Q: What does ML-G0W0 with spin-orbit coupling give for Fe2Ge2AsP3 (C2, monoclinic)?
A: The predicted VBM–CBM gap is 0.69 eV.

Task: estimate the ML-hybrid DFT (HSE06) result for Mg3Cu4O7 (Cmc21).
Answer: predicted VBM–CBM gap 3.07 eV

Task: estimate the ML-hybrid DFT (HSE06) result for MgGa3GeN5 (R3m).
Answer: predicted VBM–CBM gap 2.06 eV

Task: estimate the ML-hybrid DFT (HSE06) result for YScTeC (P63/mmc).
Answer: predicted VBM–CBM gap 0.00 eV

Task: estimate the ML-hybrid DFT (HSE06) result for Sr9Mg6Ti5Ru3O10 (P-4m2, tetragonal).
Answer: predicted VBM–CBM gap 0.00 eV

Task: estimate the ML-hybrid DFT (HSE06) result for C32H26O6 (P-1, triclinic).
Answer: predicted VBM–CBM gap 3.02 eV

Q: What does ML-hybrid DFT (HSE06) give for HfMg3GeO7 (Cmc21)?
A: The predicted VBM–CBM gap is 4.88 eV.

Task: estimate the ML-DD-RSH-CAM with spin-orbit coupling result for KLi4F5 (P2_13, cubic).
Answer: predicted VBM–CBM gap 11.26 eV

Task: estimate the ML-hybrid DFT (HSE06) result for LiSbS2 (Pnma, orthorhombic).
Answer: predicted VBM–CBM gap 2.33 eV

Task: estimate the ML-hybrid DFT (HSE06) result for NaMnBr4 (C2/c, monoclinic).
Answer: predicted VBM–CBM gap 1.45 eV

Task: estimate the ML-hybrid DFT (HSE06) result for V3NiMoPdRh2 (Cmmm).
Answer: predicted VBM–CBM gap 0.00 eV

Task: estimate the ML-hybrid DFT (HSE06) result for Li6LaBiTe7O17 (Cc).
Answer: predicted VBM–CBM gap 2.72 eV

Task: estimate the ML-GW (G0W0@r2SCAN) result for Cs3Y3Po4S2 (P-1, triclinic).
Answer: predicted VBM–CBM gap 2.29 eV

Task: estimate the ML-hybrid DFT (HSE06) result for Ba3Sc2UAs6 (C2/m, monoclinic).
Answer: predicted VBM–CBM gap 0.99 eV

Q: What does ML-hybrid DFT (HSE06) give for B6BiSb (Fmmm, orthorhombic)?
A: The predicted VBM–CBM gap is 1.00 eV.

Task: estimate the ML-hybrid DFT (HSE06) result for C2H8F3MnN (P21/c).
Answer: predicted VBM–CBM gap 5.73 eV